ML-HSE predicts that Ti5TeO13 (C2) (remark: without LO-TO splitting) has a highest zone-center phonon of 880 cm⁻¹.